Estimates, from a fitted model

# ML-estimated Debye temperature [K]; ML-estimated linear thermal expansion coefficient [10⁻⁶/K]; ML-estimated tensile modulus [GPa]; ML-estimated melting point [kelvins]; ML-estimated nanoindentation hardness [GPa]
Ge0.25LaNiSi0.75 = 250 11 90 1474 5.1
lutetium calcium phosphide LuCa4P2 = 275 16 55 1513 2.45
F2 = 157 44 8.9 78.0 0.52
intermetallic Co0.6Ni0.4 = 456 13 214 1655 1.49
intermetallic GdAl12Pt4 = 377 11 168 1654 7.6
P6/mmm CaPSi = 421 11 97 1500 5.1
intermetallic NbSnIrCu = 191 11 124 1673 4.52